The numbers that follow are not calculations or measurements: all are machine-learned estimates of what the specified method would give. Some random noise has been added.

Entry for the Au interstitial at the buried interface of Lu3Si5-covered Ge(111) (remark: an idealized interface): ML-r2SCAN segregation energy (negative when the best interface site is more stable than a site inside the semiconductor) = -3.52 eV.
The ML-r2SCAN prediction for the interfacial dopant segregation energy of a single Co interstitial sitting between the Os film and the Ge(111) surface (remark: an idealized interface) is -2.41 eV.
In this work, the segregation energy for substitutional B at the buried interface of VSi2 (CrSi2 type)-covered Ge(110) (remark: an idealized interface) at the ML-r2SCAN level is -0.09 eV.
In the case of the N interstitial at an interface site in the Y5Ge3/Si(111) stack (remark: an idealized interface), the interface segregation energy from ML-r2SCAN is -3.5 eV.
In this work, the interfacial dopant segregation energy for the Mg-on-Ge substitution at the interface of Ge(001) with an overlayer of OsB2 (relaxed from COD 1510804) (remark: an idealized interface) at the ML-r2SCAN level is -2.18 eV.
Checked the ML-r2SCAN segregation energy (dopant energy at the best interface site minus that inside the semiconductor) for Zr at an interstitial site located at the Si(001)/Mo3Ge (A15) boundary (remark: an idealized interface) and got -3.4 eV.
Density functional theory with ML-r2SCAN puts the segregation energy (dopant energy at the best interface site minus that inside the semiconductor) for substitutional Be where amorphous Sc0.8Y0.2O1.5 meets Si(001) (remark: an idealized interface; a learned potential made the glass) at -0.75 eV.
In the case of an interface between RhSi (FeSi type) and Si(110) containing one Zn atom in place of a host Si atom (remark: an idealized interface), the segregation energy (energy change on moving the dopant from inside the semiconductor to its most stable interface site) from ML-r2SCAN is about -2.0 eV.
For a system consisting of Se substituting for Si at the plane of contact between YS (relaxed from COD 1539528) and Si(111) (remark: an idealized interface), the ML-r2SCAN segregation energy (minimum dopant energy over interface sites minus its energy within the semiconductor) is about -2.2 eV.
Here the segregation energy per dopant atom for the Te_Ge substitutional defect at the buried interface of V3Pt-covered Ge(111) (remark: an idealized interface) is given by ML-r2SCAN as -2.1 eV.
ML-r2SCAN | interstitial Pd at the interface of Ge(111) with an overlayer of PtGe2 (remark: an idealized interface) | minimum segregation energy (interface minus semiconductor interior, at the most favourable site) | -1.4 eV
The value we adopt for the ML-r2SCAN segregation energy (dopant energy at the best interface site minus that inside the semiconductor) of one Sc atom in an interstitial position where Cd meets Si(110) (remark: an idealized interface) is -2.0 eV.
The short answer is that the ML-r2SCAN best-site segregation energy (interface minus semiconductor interior) for a substitutional B atom at the V3Si/SiGe(001) interface (remark: an idealized interface) is -1.5 eV.
ML-r2SCAN | As at a site normally held by Si at the Si(110) face beneath a layer of V3Ge (relaxed from COD 1538974) (remark: an idealized interface) | dopant segregation energy (positive if the dopant prefers the semiconductor interior to every interface site) | -0.6 eV
